Q: What does ML-r2SCAN+rVV10 and r2SCAN give for rhombohedral Cd4SSe3 (space group R3m)?
A: The maximum effective transverse piezoelectric coefficient e31,f is 0.273 C m⁻².

Task: estimate the ML-r2SCAN+rVV10 and r2SCAN result for monoclinic K12RbNi3SnAs7 (space group P21).
Answer: unsigned hydrostatic piezo coefficient dh 2.02 pC/N

Q: What does ML-r2SCAN+U give for Li4Mg3Ti3Sb2O16 (space group C2)?
A: The magnetic moment is 0.000 μB/atom.

Q: What does ML-r2SCAN shifted to the HSE06 gap give for Zn2CuTi2O7 (space group P-421m)?
A: The refractive index along the c axis at 589 nm is 2.08.

Task: estimate the ML-r2SCAN+rVV10 result for monoclinic Ca2Sn2Ga3 (space group C2/m).
Answer: 33 component of the elastic stiffness tensor in Voigt notation 88 GPa

Q: What does ML-r2SCAN+rVV10 give for cubic Ir(110) on top of trigonal SrZn2As2(0001)?
A: The interface dipole potential is 0.96 eV.

Q: What does ML-r2SCAN+U and HSE06 give for triclinic Ca3MgSe2(CO3)6 (space group P-1)?
A: The summed IR intensity ΣI_IR is 22607 km/mol.

Task: estimate the ML-r2SCAN+U result for orthorhombic FeTi2AlO7 (space group Imma).
Answer: largest sphere-integrated spin magnetic moment 3.99 μ_B

Task: estimate the ML-r2SCAN+rVV10 result for triclinic C18H22Br4Pb2Se2 (space group P-1).
Answer: ρ_calc 2.98 g/cc

Q: What does ML-r²SCAN give for tetragonal CaCu2O4 (space group I41/amd)?
A: The E(next same-spin CB) − E(lowest CB) is 0.03 eV.

Q: What does ML-r²SCAN give for YRhIn2 (space group Pmmm)?
A: The Poisson's ratio (μ) is 0.321.

Task: estimate the ML-r²SCAN result for tetragonal Zr4NiZn (space group P4/mcc).
Answer: Re εr at 633 nm wavelength -7.8